* AlFe gate on a-Al2O3: ML-DFT (r2SCAN) (remark: a learned potential made the glass; this method failed a lab check) effective metal work function 3.64 eV
* ReBe gate on a-HfO2: ML-DFT (r2SCAN) (remark: a learned potential made the glass; this method failed a lab check) effective metal work function 3.81 eV